Neural-network predictions for known or invented materials (not simulated directly)

At the ML-HSE06 hybrid DFT level, the (010) surface of Ag3SbO4 (P2/c) (from the bulk band edges) shows an ionization energy of 6.5 eV.

According to ML-r2SCAN+rVV10, Ga2TeS6 (R3) has a mean electron effective mass of 0.8 m_e.

At the ML-r2SCAN with hybrid band edges level, the a-La0.8Zr0.2O1.6–gallium nitride interface (remark: a learned potential made the glass; this method failed a lab check) shows an electron barrier of 1.8 eV.

At the ML-r2SCAN+rVV10 with HSE06 band edges level, an indium vacancy (VIn) in ordered In2HgTe0.8Se1.2S2 (P-1) (in the growth that favours it most) (remark: further charges may be stable) shows a formation energy with Fermi level in mid gap of 1.6 eV.

According to an ML model of a dielectric-dependent hybrid with spin–orbit coupling, the junction between CaSn0.5Ge0.5O3 and lanthanum scandate, coherently strained to (001)-oriented KNbO3 (remark: this method failed a lab check) has a hole barrier from the first layer into the second of -0.6 eV.

According to ML-r2SCAN meta-GGA, Lu5Si13C13N5 (R3) has a formation energy of -0.6 eV/atom.

At the ML-r2SCAN+rVV10 level, a-Ta0.81La0.14Nb0.05O2.36 (remark: a learned potential made the glass) shows a density of 7.3 g/cm³.

At the ML-r2SCAN+rVV10 level, a-In0.32Si0.3Zn0.21Sn0.17O1.63 (remark: a learned potential made the glass) shows a formation energy of -2.1 eV/atom.

According to ML-PBE0, substitutional aluminum on the hafnium site (AlHf) in HfSiO4 (I41/amd) (remark: further charges may be stable) has a transition level above valence band (0/-1) of 1.3 eV.

At the ML-r2SCAN meta-GGA level, MgBeSi2As4 (I-4) shows a static dielectric constant of 11.

At the ML-HSE06 with spin–orbit coupling level, In0.3125Al0.6875N/In0.1875Al0.8125N on AlN(0001) (remark: this method failed a lab check) shows an electron barrier from the first layer into the second of 0.5 eV.

According to ML-HSE06 hybrid DFT, B20Na18N2O6 (P-1) has a predicted band gap of 1.3 eV.

At the ML-r2SCAN meta-GGA level, beta-TeO3 shows a mean electron effective mass of 0.4 m_e.

At the ML model of a dielectric-dependent hybrid with spin–orbit coupling level, the junction between β-Al0.25In0.5Ga1.25O3 and β-Al1.25In0.25Ga0.5O3, coherently strained to (−201)-oriented β-Al0.25Ga1.75O3 (remark: this method failed a lab check) shows an electron barrier from the first layer into the second of 0.8 eV.

At the ML-r2SCAN+rVV10 level, GaTeF (P3m1) shows a mean electron effective mass of 0.3 m_e.

According to ML-r2SCAN meta-GGA, Tb2BiTe (P-6m2) has a shear modulus of 36 GPa.

At the ML-HSE06 hybrid DFT level, Br on O's site in PbMo4O8(PO4)2 (I-42m) (remark: further charges may be stable) shows a transition level above valence band (0/-1) of 2.7 eV.

According to ML-r2SCAN meta-GGA, a dilute Al solute in Pt (P63/mmc) has a heat of solution from its element of -2.9 eV.

According to ML-r2SCAN meta-GGA, Co and Pd on each other's sites in Co3PdN (Pm-3m) (charge: 0) has an energy to exchange two nearby atoms of 1.3 eV.

At the ML-HSE06 hybrid DFT level, a (001)-oriented CuNiCr2O8 surface (C2/m) (from the bulk band edges) shows an ionization energy of 8.1 eV.

At the ML-r2SCAN+rVV10 level, a (110)-oriented ZnGaAsTe surface (Pmn21) shows a surface energy of 0.6 J/m2.

According to ML-r2SCAN meta-GGA, a-Zr0.59Lu0.18La0.15B0.08O1.795 (remark: a learned potential made the glass) has a static dielectric constant of 21.

According to ML-r2SCAN meta-GGA, amorphous Fe52Ni18Ta30 (remark: a learned potential made the glass) has a density of 11.7 g/cm³.

At the ML model of a dielectric-dependent hybrid with spin–orbit coupling level, the junction between Ca0.5Pb0.5SnO3 and LaAl0.25Sc0.75O3, coherently strained to (001)-oriented AgTa0.25Nb0.75O3 (remark: this method failed a lab check) shows an electron barrier from the first layer into the second of 2.1 eV.